Machine-learning estimates, not calculations

| compound | functional | remark | ideal work of separation [J m⁻²] |
|---|---|---|---|
| tetragonal dihafnium silicide (211)/tetragonal barium hydride iodide (001) | estimated r²SCAN+rVV10 | this method failed a lab check: work of separation | 0.57 |
| L12 VRh3(110)/CsCl-type TiTc(111) | estimated r²SCAN+rVV10 | - | 5.59 |
| magnesium fluoride (101) (rutile structure)–ruthenium(0001) interface | estimated r²SCAN+rVV10 | this method failed a lab check: a work of adhesion's change between two substrates | 0.71 |
| tantalum nitride (10-11) [P-62m]/monoclinic bismuth oxide (010) | estimated r²SCAN+rVV10 | this method failed a lab check: work of separation | 1.37 |
| cubic TiW(100) [bcc (100)]/cubic Li2AgSb(110) | estimated r²SCAN+rVV10 | this method failed a lab check: work of separation | 2.05 |
| rhombohedral Bi4Se3(0001)/cubic HfRu(100) | estimated r²SCAN+rVV10 | - | 2.89 |
| orthorhombic yttrium monosilicide (001)/orthorhombic calcium hydride (011) | estimated r²SCAN+rVV10 | this method failed a lab check: work of separation | 1.19 |
| Cu3Au-type NbIr3(100)/defect chalcopyrite zinc aluminum selenide (100) | estimated r²SCAN+rVV10 | this method failed a lab check: work of separation | 2.42 |
| tetragonal Ta5Ge3(101)/face-centered cubic silver(111) | estimated r²SCAN+rVV10 | - | 2.44 |
| L12 ScRh3(111)/trigonal SrZn2As2(0001) | estimated r²SCAN+rVV10 | this method failed a lab check: work of separation | 2.3 |
| orthorhombic titanium monosilicide (210)/CsCl-type YAg(110) | estimated r²SCAN+rVV10 | - | 2.26 |
| Zn(0001) on LaInO3(100) (orthorhombic perovskite structure) | estimated r²SCAN+rVV10 | this method failed a lab check: a work of adhesion's change between two substrates | 1.06 |
| molybdenum disilicide (110) (molybdenum disilicide structure)–silver(001) interface | estimated r²SCAN+rVV10 | this method has passed no lab check, and failed one on pairs that react | 2.23 |
| tin selenide (100) [Pnma]/t-ZrO2(001) | estimated r²SCAN+rVV10 | - | 0.35 |
| hexagonal tantalum diboride (10-11)/hexagonal YCu5(11-21) | estimated r²SCAN+rVV10 | - | 3.22 |
| cubic cobalt disilicide (111)/rhombohedral RbDyO2(10-11) | estimated r²SCAN+rVV10 | this method failed a lab check: work of separation | 0.64 |
| cubic ruthenium aluminide (110)/monoclinic AlWO4(20-1) | estimated r²SCAN+rVV10 | this method failed a lab check: work of separation | 1.22 |
| orthorhombic yttrium monosilicide (001)/cubic TiRu(110) | estimated r²SCAN+rVV10 | - | 2.96 |
| cubic SrPd2(100)/cubic lead titanate (100) | estimated r²SCAN+rVV10 | this method failed a lab check: work of separation | 1.82 |
| cubic Ta3Al2C(110)/body-centered cubic sodium(110) | estimated r²SCAN+rVV10 | - | 1.37 |
| rhombohedral bismuth selenide (0001)/cubic gallium arsenide (111)A | estimated r²SCAN+rVV10 | - | 0.35 |
| tetragonal zirconium monosulfide (001)/orthorhombic perovskite SrNbO3(101) | estimated r²SCAN+rVV10 | - | 1.08 |
| cubic LaRu2(111)/rhombohedral HgIn(10-14) | estimated r²SCAN+rVV10 | - | 2.34 |
| Pbcn V2C(110) on Fm-3m Co(100) | estimated r²SCAN+rVV10 | - | 4.89 |
| hexagonal niobium diboride (11-20)/rhombohedral zinc hexafluorostannate (01-12) | estimated r²SCAN+rVV10 | this method failed a lab check: work of separation | 0.74 |
| I4/mmm MoSi2(001) on P4/mbm Hf3Si2(111) | estimated r²SCAN+rVV10 | - | 3.59 |
| cubic dititanium carbide (100)/cubic germanium telluride (110) | estimated r²SCAN+rVV10 | this method failed a lab check: work of separation | 2.04 |
| tetragonal magnesium fluoride (101)/orthorhombic indium monosulfide (010) | estimated r²SCAN+rVV10 | - | 0.66 |
| oP10-CrB4(001)/orthorhombic AlInN2(010) [wurtzite (10-10)] | estimated r²SCAN+rVV10 | this method failed a lab check: work of separation | 2.43 |
| P42/ncm AuBr(001) on Fd-3m Ge(111) | estimated r²SCAN+rVV10 | - | 0.41 |
| cubic LaRh2(100)/inverse perovskite Ti3InN(100) | estimated r²SCAN+rVV10 | - | 3.38 |
| R-3m NaScO2(10-14) on P63mc BeO(11-20) | estimated r²SCAN+rVV10 | - | 1.79 |